To the reader: each result here is what a machine-learned model estimates the named functional would give, not a calculation or measurement. Some random noise has been added.

Modelling the Mo_i defect located at the silicon (100)/Ti$_{2}$Cu$_{3}$ boundary (remark: an idealized interface) with ML-predicted r2SCAN meta-GGA, one finds that the segregation energy per atom (most stable interface position minus a position inside the semiconductor) is -2.5 eV.
In ML-predicted HSE06 hybrid DFT, the Eb (neutral pair from neutral constituents, energy released on pairing) associated with the zirconium–hydrogen complex (Zr_i–H_i) in Ge (germanium) is 1.83 eV.
The dopant segregation energy obtained with ML-predicted r2SCAN meta-GGA for an interstitial N atom at the interface of gadolinium disilicide on silicon (110) (remark: an idealized interface) is -2.9 eV.
Entry for the dopant-decorated vacancy AlMg2V in Si: ML-predicted HSE06 hybrid DFT total binding energy (energy released on assembling the neutral cluster from isolated neutral defects) = about 5.0 eV.
The ML-predicted HSE06 hybrid DFT prediction for the binding energy (drop in energy from two distant neutral defects to one neutral pair) of substitutional Bi on the Se site with the Se vacancy as its nearest neighbour in monolayer molybdenum diselenide is about 1.4 eV.
When a P–Si defect pair (P_Ga–Si_Sb) in GaSb is treated with ML-predicted HSE06 hybrid DFT, the complex binding energy (energy released on pairing) for neutral defects is 0.91 eV.
